Estimated by a model fitted to DFT

[ML-predicted HSE06] 2H-AlN, As_N-Sc_Al pair (remark: shallow levels aren't counted): transition level for +3/+2 relative to the VBM = 0.55 eV
[estimated HSE06] rutile TiO2, nearest-neighbour pair of the N_i defect and substitutional Te on the O site (remark: shallow levels aren't counted): transition level above valence band (+1/0) = 2.02 eV